Neither calculated nor measured, every value below is a machine-learned model's estimate of what the named method would find. Some random noise has been added.

What does ML-hybrid DFT (HSE06) give for the binding energy of the complex (energy released on pairing) for neutral defects of the Ni–Ag complex (Ni(i)–Ag(i)) in rhombohedral perovskite LaAlO3? 0.7 eV.
The entry for a W interstitial defect complexed with a H-on-C substitution (W(i)–H(C)) in 4H-SiC (P63mc) records the ML-hybrid DFT (HSE06) E_b for neutral pair from neutral constituents (> 0 is attractive) as about 5.2 eV.
For the pair stabilization energy (energy saved by combining two neutral defects into a neutral complex) of Ge on the Te sublattice next to the Zr adatom in MoTe2 monolayer, ML-hybrid DFT (HSE06) yields 0.3 eV.
Next is a missing arsenic atom adjacent to a bismuth atom occupying a gallium lattice site in CuAu-type GaInAs$_2$ (an ordered alloy), where ML-hybrid DFT (HSE06) puts the binding energy E$_b$ (isolated defects minus complex) for neutral pair from neutral constituents at 2.04 eV.
Q: What is the ML-hybrid DFT (HSE06) binding energy E$_b$ (isolated defects minus complex) for neutral defects for B on Al's site next to H on As's site in zinc-blende AlAs (F-43m)? A: 1.0 eV.
Q: What is the ML-hybrid DFT (HSE06) complex binding energy (positive = bound) for neutral pair from neutral constituents for N on O's site next to Te on O's site in wurtzite BeO (P63mc)? A: about 3.1 eV.
Here the binding energy (positive if they attract) (between neutral defects) for a vanadium interstitial defect complexed with a Zn interstitial defect in h-BN (P63/mmc) is given by ML-hybrid DFT (HSE06) as 2.56 eV.
Here the binding energy for neutral defects (energy cost of separating the pair) for Ti-site Ru complexed with the Ti vacancy in antiferrodistortive strontium titanate is given by ML-hybrid DFT (HSE06) as about 0.89 eV.
The ML-hybrid DFT (HSE06) data give the complex binding energy for neutral defects (energy cost of separating the pair) for the Mn-As pair (Mn_Ga–As_Sb) in GaSb-I as 0.5 eV.
The ML-hybrid DFT (HSE06) pairing energy (neutral defects, positive means attraction) for a Mo_Ca-Vac_F pair in fluorite calcium fluoride is -0.74 eV.
In the case of the Br–Ni complex (Br_O–Ni_i) in cubic Cu2O (Pn-3m, No. 224), the binding energy (positive if they attract) (between neutral defects) from ML-hybrid DFT (HSE06) is 0.3 eV.
In this work, the complex binding energy (> 0 is attractive) for neutral defects for the complex formed by a Zn-on-W substitution and a Sb-on-W substitution (Zn_W–Sb_W) in tungstenite (WS2) (P6_3/mmc) at the ML-hybrid DFT (HSE06) level is about 0.6 eV.
Density functional theory with ML-hybrid DFT (HSE06) puts the pairing energy for neutral defects (isolated defects minus complex) for Mg on Al's site next to Mo on Al's site in α-Al2O3 (R-3c) at about 1.7 eV.
Using ML-hybrid DFT (HSE06), we find that the pair binding energy (energy cost of separating the pair) for neutral defects for Au substituting for Ga next to a vanadium interstitial in beta-gallium oxide (C2/m, No. 12) is 5.3 eV.
The E_bind (neutral defects, energy released on pairing) that ML-hybrid DFT (HSE06) assigns to Ca on Sn's site next to Cu on Sn's site in rutile SnO2 (P42/mnm) is 0.4 eV.
With the ML-hybrid DFT (HSE06) functional, the pairing energy (neutral pair from neutral constituents, isolated defects minus complex) for a vacant phosphorus site complexed with a hafnium interstitial in InP works out to about 1.8 eV.
